Rough figures, taken from calculations and perturbed at random

GaP in F-43m, vacancy-assisted S on P sites (with V_P), q = -2, zinc-blende by approximate r2SCAN -> activation energy for migration (in all three dimensions) 2.85 eV
α-Al2O3, fluorine atom occupying an oxygen site next to a V_Al vacancy by approximate HSE06 (remark: v_Al can rearrange into a lower defect) -> energy released by the reaction F_O(+1) + v_Al(-1) → F_O–v_Al(0) 1.41 eV
ZrSiO4 in I41/amd, 1NN complex of the Al_Si substitutional defect with the O monovacancy by approximate HSE06 -> position of the +1/0 level above the VBM 3.55 eV
4H-SiC, complex of substitutional Be on the Si sublattice and an O_i interstitial by approximate HSE06 (remark: Be_Si–O_i can rearrange into a lower defect) -> ε(0/-1) − E_V 1.34 eV
monoclinic ZrO2, complex of the Ta_Zr substitutional defect and one La atom in place of a host Zr atom at nearest-neighbour separation by approximate HSE06 -> binding energy of the neutral pair 3.74 eV
zinc-blende InP, O on P's site next to P on In's site by approximate HSE06 -> equilibrium binding energy at mid-gap 1.39 eV
InGaZnO4 in P2/m, N at an O site paired with a missing O atom, an ordered alloy by approximate HSE06 (remark: the host may rearrange around N_O–v_O(+4); N_O–v_O(+4) may not be converged) -> ε(+4/+2) above the valence band maximum 0.85 eV
ferroelectric orthorhombic HfO2, C on O's site next to La on Hf's site by approximate HSE06 -> binding energy with the Fermi level at mid-gap 1.01 eV
diamond cubic Si in Fd-3m, Sn_Si-Co_i complex by approximate HSE06 -> fixed-charge binding energy for Sn_Si(0) + Co_i(+1) → Sn_Si–Co_i(+1) 0.05 eV
CuAu-I ordered InGaAs2, Zn on Ga's site next to a vacancy of Ga, an ordered alloy by approximate HSE06 (remark: Zn_Ga–v_Ga(-1) can rearrange into a lower defect; Zn_Ga–v_Ga(-2) is lower with its parts further apart; the host may rearrange around Zn_Ga–v_Ga(-2); Zn_Ga–v_Ga can rearrange into a lower defect) -> depth of the -1/-2 level below the CBM 0.25 eV
Y2O3 in Ia-3, S_O with a neighbouring V_O with charge 0, bixbyite by approximate r2SCAN (remark: At the highest saddle the closed shell isn't the lowest electronic state) -> rate-limiting migration barrier (in all three dimensions) 2.33 eV
quartz (SiO2) in P3221, Mg at a Si site paired with a Li_i interstitial by approximate HSE06 (remark: the host may rearrange around Mg_Si(0)) -> charge-neutral pair binding energy 6.64 eV